Machine-learning estimates for known or invented materials:

According to ML-r2SCAN, CsBC3IF9 (No. 198) has an electron DOS effective mass of 13.1 m_0.
At the ML-r2SCAN level, CaMnZr2O6 (R3) shows a max. atomic moment of 4.2 μB.
At the ML-r2SCAN+rVV10 level, Hf0.49Ti0.39Sr0.12Ox glass (remark: a learned potential made the glass) shows an average number of nearest neighbors per cation of 6.21.
At the ML-r2SCAN+rVV10 level, YBiSb2Se6 (R3m) shows an amorphous limit of the lattice thermal conductivity of 0.401 W/(m K).